SrMgGe (space group Pnma), Hᵢ center
functional: ML-DD-RSH-CAM
remark: further charges may be stable
acceptor ionization energy (0/-): 0.06 eV

tungsten(IV) selenide (WSe₂) (space group P6₃/mmc), In(W) center
functional: ML-r2SCAN+rVV10 with HSE06 band edges
remark: further charges may be stable
acceptor ionization energy (0/-): 0.60 eV

magnesium aluminum oxide (MgAl₂O₄) (space group Pnma), Li(Mg) center
functional: ML-HSE
remark: further charges may be stable
acceptor ionization energy (0/-): 0.55 eV

indium tellurate (In₂TeO₆) (space group P321), N(Te) center
functional: ML-DD-RSH-CAM
remark: further charges may be stable
acceptor ionization energy (0/-): 2.81 eV